Crystal	Space group	Case	Theory	Remark	Result
H5TaO5	C2/m, no. 12	N_H, at the defect's most favorable μ limit	ML-r2SCAN with HSE06 band edges	further charges may be stable	formation energy ΔE_f with the Fermi level at the center of the bandgap 1.97 eV
Ac2AlTiO5N	I4mm	interstitial Cl	an ML model of the study of a defect (r2SCAN, against HSE06's band edges)	further charges may be stable	ΔE_f of the defect at midgap under optimal growth conditions for its formation 7.54 eV
Sr4Zr3TiO12	P-1	K on Sr's site, in the growth that favours it most	ML-r2SCAN with HSE06 band edges	further charges may be stable	formation energy ΔE_f with the Fermi level at the center of the bandgap 0.12 eV
SbPO3	Pmm2, no. 25	O_i, at the defect's most favorable μ limit	ML-r2SCAN+rVV10 with HSE06 band edges	further charges may be stable	formation energy ΔE_f with the Fermi level at the center of the bandgap 0.91 eV
CuMg2BS4	Pmn21, no. 31	V_S, at the defect's most favorable μ limit	ML-r2SCAN+rVV10 with HSE06 band edges	further charges may be stable	formation energy ΔE_f with the Fermi level at the center of the bandgap 3.21 eV
HoGaO3	Ia-3, no. 206	Li_i, at the defect's most favorable μ limit	ML-r2SCAN with HSE06 band edges	further charges may be stable	formation energy ΔE_f with the Fermi level at the center of the bandgap 0.42 eV
BiSb7S12	C2/m, no. 12	Cr_Sb	an ML model of the study of a defect (r2SCAN+rVV10, against HSE06's band edges)	further charges may be stable	ΔE_f of the defect at midgap under optimal growth conditions for its formation 0.74 eV
Sb2O2(SeO3)	Aem2, no. 39	H_i, at the defect's most favorable μ limit	ML-r2SCAN+rVV10 with HSE06 band edges	further charges may be stable	formation energy ΔE_f with the Fermi level at the center of the bandgap 0.77 eV
Ba3Y2O6	I4/mmm, no. 139	Br_O, at the defect's most favorable μ limit	ML-r2SCAN with HSE06 band edges	further charges may be stable	formation energy ΔE_f with the Fermi level at the center of the bandgap 0.30 eV
HgAlS2	P-1, no. 2	Al_Hg, at the defect's most favorable μ limit	ML-r2SCAN with HSE06 band edges	further charges may be stable	formation energy ΔE_f with the Fermi level at the center of the bandgap 1.26 eV
Ga2Se5	C2/m, no. 12	F_Se, at the defect's most favorable μ limit	ML-r2SCAN+rVV10 with HSE06 band edges	further charges may be stable	formation energy ΔE_f with the Fermi level at the center of the bandgap 0.99 eV
AgCuHgGeS4	I-4, no. 82	N_S, at the defect's most favorable μ limit	ML-r2SCAN with HSE06 band edges	further charges may be stable	formation energy ΔE_f with the Fermi level at the center of the bandgap 3.14 eV
disodium sulfide	Fm-3m, no. 225	F_i, at the defect's most favorable μ limit	ML-r2SCAN with HSE06 band edges	further charges may be stable	formation energy ΔE_f with the Fermi level at the center of the bandgap 0.78 eV
Sc2Mo3O12	R-3c	Cs on Sc's site, in the growth that favours it most	ML-r2SCAN with HSE06 band edges	further charges may be stable	formation energy ΔE_f with the Fermi level at the center of the bandgap 3.66 eV
beryllium nitride	Ia-3d, no. 230	V_N, at the defect's most favorable μ limit	ML-r2SCAN with HSE06 band edges	further charges may be stable	formation energy ΔE_f with the Fermi level at the center of the bandgap 1.45 eV
LiSrYS3	C2/m, no. 12	Na_i	an ML model of the study of a defect (r2SCAN, against HSE06's band edges)	further charges may be stable	ΔE_f of the defect at midgap under optimal growth conditions for its formation 0.02 eV
magnesium cyanamide	P63/mmc, no. 194	Cr_Mg, at the defect's most favorable μ limit	ML-r2SCAN with HSE06 band edges	further charges may be stable	formation energy ΔE_f with the Fermi level at the center of the bandgap 1.82 eV
BeCN2	I-4m2, no. 119	H_i	an ML model of the study of a defect (r2SCAN, against HSE06's band edges)	further charges may be stable	ΔE_f of the defect at midgap under optimal growth conditions for its formation 1.94 eV
SrZn4Se5	R3m, no. 160	Li_Sr, at the defect's most favorable μ limit	ML-r2SCAN with HSE06 band edges	further charges may be stable	formation energy ΔE_f with the Fermi level at the center of the bandgap -0.38 eV
Se2O3F2	P-1	F on O's site, in the growth that favours it most	ML-r2SCAN+rVV10 with HSE06 band edges	further charges may be stable	formation energy ΔE_f with the Fermi level at the center of the bandgap 0.69 eV
ordered Ge0.5Si0.5O	R3m, no. 160	V_O, at the defect's most favorable μ limit	ML-r2SCAN+rVV10 with HSE06 band edges	further charges may be stable	formation energy ΔE_f with the Fermi level at the center of the bandgap 1.66 eV
ferroelectric orthorhombic hafnium dioxide	-	Na_i, at the defect's most favorable μ limit	ML-r2SCAN with HSE06 band edges	further charges may be stable	formation energy ΔE_f with the Fermi level at the center of the bandgap 2.32 eV
Mg2ZnTe3	Cc, no. 9	Al_Zn, at the defect's most favorable μ limit	ML-r2SCAN+rVV10 with HSE06 band edges	further charges may be stable	formation energy ΔE_f with the Fermi level at the center of the bandgap 0.08 eV
TiSn7O16	Immm, no. 71	F_O, at the defect's most favorable μ limit	ML-r2SCAN with HSE06 band edges	further charges may be stable	formation energy ΔE_f with the Fermi level at the center of the bandgap -0.89 eV
Nd3Ga5O12 garnet	-	Ag_Ga	an ML model of the study of a defect (r2SCAN, against HSE06's band edges)	further charges may be stable	ΔE_f of the defect at midgap under optimal growth conditions for its formation 2.08 eV
BaSi(PO4)2	C2/m, no. 12	Zr_O, at the defect's most favorable μ limit	ML-r2SCAN with HSE06 band edges	further charges may be stable	formation energy ΔE_f with the Fermi level at the center of the bandgap 5.46 eV
Sr2Al2O5	Ima2, no. 46	N_O, at the defect's most favorable μ limit	ML-r2SCAN with HSE06 band edges	further charges may be stable	formation energy ΔE_f with the Fermi level at the center of the bandgap 1.62 eV
Cu2HgSiTe2S2	C2	interstitial B	an ML model of the study of a defect (r2SCAN, against HSE06's band edges)	further charges may be stable	ΔE_f of the defect at midgap under optimal growth conditions for its formation 2.98 eV
C5H18B9N	P-1, no. 2	P_N, at the defect's most favorable μ limit	ML-r2SCAN with HSE06 band edges	further charges may be stable	formation energy ΔE_f with the Fermi level at the center of the bandgap 1.69 eV
ordered Cd0.2Zn0.8Te0.8Se0.2	Imm2, no. 44	Mg_Zn, at the defect's most favorable μ limit	ML-r2SCAN+rVV10 with HSE06 band edges	further charges may be stable	formation energy ΔE_f with the Fermi level at the center of the bandgap 0.14 eV
Be3Al4N6	P63/mmc	Te on N's site	an ML model of the study of a defect (r2SCAN, against HSE06's band edges)	further charges may be stable	ΔE_f of the defect at midgap under optimal growth conditions for its formation 4.65 eV
Ag3Ge5P6	I-43m, no. 217	Se_i	an ML model of the study of a defect (r2SCAN, against HSE06's band edges)	further charges may be stable	ΔE_f of the defect at midgap under optimal growth conditions for its formation 1.66 eV